A fitted model's guesses for real and hypothetical materials (not first-principles results).

| compound | symmetry | system | functional | remark | result |
|---|---|---|---|---|---|
| Ba2 O8 W3 | C2/m | Ir at the W position, defect formation energy minimized over growth conditions | ML-r2SCAN with HSE06 band edges | further charges may be stable | formation energy with the Fermi level at midgap 1.70 eV |
| Cd1 Na2 S1 Se3 Sn1 | Cm | Cd-on-Sn antisite | an ML model of the study of a defect (r2SCAN+rVV10, against HSE06's band edges) | further charges may be stable | defect formation energy for a midgap Fermi level, minimized over the allowed atomic chemical potentials 1.62 eV |
| Ag1 K5 O2 Se1 | P4/mmm | Si interstitial defect | an ML model of the study of a defect (r2SCAN+rVV10, against HSE06's band edges) | further charges may be stable | defect formation energy for a midgap Fermi level, minimized over the allowed atomic chemical potentials 5.85 eV |
| Ca2 N3 P1 | P-62m | Ca self-interstitial, defect formation energy minimized over growth conditions | ML-r2SCAN with HSE06 band edges | further charges may be stable | formation energy with the Fermi level at midgap 4.78 eV |
| Ag5 Al2 Ga3 S15 Zn5 | R3m | Ag self-interstitial, defect formation energy minimized over growth conditions | ML-r2SCAN+rVV10 with HSE06 band edges | further charges may be stable | formation energy with the Fermi level at midgap 1.05 eV |
| FrRaSiPN4 | Cmc21 | Si on N's site | an ML model of the study of a defect (r2SCAN, against HSE06's band edges, with one trapped carrier's self-interaction removed) | further charges may be stable | defect formation energy for a midgap Fermi level, minimized over the allowed atomic chemical potentials 5.55 eV |
| barium tritelluride | P-421m | Cu interstitial defect | an ML model of the study of a defect (r2SCAN, against HSE06's band edges) | further charges may be stable | defect formation energy for a midgap Fermi level, minimized over the allowed atomic chemical potentials 0.68 eV |
| Cd2 Hf1 S4 | Pbam | Hf-on-Cd antisite, defect formation energy minimized over growth conditions | ML-r2SCAN with HSE06 band edges | further charges may be stable | formation energy with the Fermi level at midgap -0.48 eV |
| ordered Hg0.25Zn0.75Te | P-43m | Zn-site vacancy, defect formation energy minimized over growth conditions | ML-r2SCAN+rVV10 with HSE06 band edges | further charges may be stable | formation energy with the Fermi level at midgap 0.49 eV |
| B3 magnesium telluride | - | Al at the Mg position, defect formation energy minimized over growth conditions | ML-r2SCAN+rVV10 with HSE06 band edges | further charges may be stable | formation energy with the Fermi level at midgap 0.12 eV |
| Ag1 Ga1 Hg2 S4 | I-42m | Ge at the Ga position, defect formation energy minimized over growth conditions | ML-r2SCAN with HSE06 band edges | further charges may be stable | formation energy with the Fermi level at midgap -0.30 eV |
| lanthanum diarsenide | P21/c | Ge at the As position, defect formation energy minimized over growth conditions | ML-r2SCAN+rVV10 with HSE06 band edges | further charges may be stable | formation energy with the Fermi level at midgap 0.84 eV |